According to ML-HSE06+SOC, the interface of InxAl1−xAs (x = 0.25) with InP, pseudomorphic on GaAs(001) (remark: this method failed a lab check) has a VBO (first layer − the second layer) of 0.0 eV.
According to ML-r2SCAN, Na2Ir7Pb3O21 (space group R3m) has an ωp of 1.2 eV.
At the ML-HSE06 level, a-Mg0.64Sr0.19Si0.17O1.17 (remark: a learned potential made the glass) shows a predicted Eg (with band tails) of 4.7 eV.
At the ML-r2SCAN level, Sc31BiO32(O2)16 (space group Cm) shows a formation enthalpy of -3.1 eV per atom.
According to ML-HSE06, InSn3 (space group I-42d) has a predicted E_gap of 0.0 eV.
At the ML-r2SCAN+rVV10 level, Ni5Ge3 (100) [C2]/CaF2 (111) [Fm-3m] (remark: this method failed a lab check) shows a W_sep of 0.6 J/m².
According to ML-r2SCAN+D4, Sc2GeTe4 (space group C2/m) has a bulk modulus B0 of 40 GPa.
At the ML-r2SCAN with HSE06 band edges level, NbAl3 on Si (110), with Ge segregated at the interface (remark: this method failed a lab check) shows a Schottky barrier Φn of 0.4 eV.
According to ML-r2SCAN, the (10-10) surface of Y8WNi8Bi7 (space group P3m1) has a vacuum work function of 3.5 eV.
According to ML-r2SCAN with HSE06 band edges, ScPt on AlP (001) (remark: this method failed a lab check) has a Schottky barrier Φn of 0.4 eV.
According to ML-r2SCAN0, SrHfMg3Ge3O12 (space group I41/a) has an electronic contribution to the dielectric constant of 3.2.
According to ML-PBEsol, the (100) face of ZrIr5Al (space group C2/m) has a surface energy σ of 2.6 J/m².